* amorphous Al₀.₉Sc₀.₁O₁.₅/InAs stack: ML-r2SCAN with hybrid band edges (remark: a learned potential made the glass; this method failed a lab check) electron tunneling barrier 3.65 eV
* amorphous Zn0.8Ta0.2O1.3 on 4H-SiC: ML-r2SCAN with hybrid band edges (remark: a learned potential made the glass; this method failed a lab check) electron tunneling barrier -0.96 eV
* amorphous Tm0.8Si0.2O1.6 on 4H-SiC: ML-r2SCAN with hybrid band edges (remark: a learned potential made the glass; this method failed a lab check; 4f levels left out) electron tunneling barrier 0.75 eV
* amorphous Hf0.6Sm0.4O1.8 on GaN: ML-r2SCAN with hybrid band edges (remark: a learned potential made the glass; this method failed a lab check; 4f levels left out) electron tunneling barrier 1.71 eV
* amorphous Nb0.8Si0.2O1.6 on monolayer WS2: ML-r2SCAN with hybrid band edges (remark: a learned potential made the glass; this method failed a lab check) electron tunneling barrier 0.24 eV
* amorphous Dy₂Si₂O₇/GaN stack: ML-r2SCAN with hybrid band edges (remark: a learned potential made the glass; this method failed a lab check; 4f levels left out) electron tunneling barrier 2.78 eV
* amorphous Be₀.₇Al₀.₃O₀.₈₄N₀.₂₁/ML MoS₂ stack: ML-r2SCAN with hybrid band edges (remark: a learned potential made the glass; this method failed a lab check) electron tunneling barrier 3.13 eV
* amorphous Ga₀.₆Al₀.₄O₁.₅/SiGe₃ stack: ML-r2SCAN with hybrid band edges (remark: a learned potential made the glass; this method failed a lab check) electron tunneling barrier 0.68 eV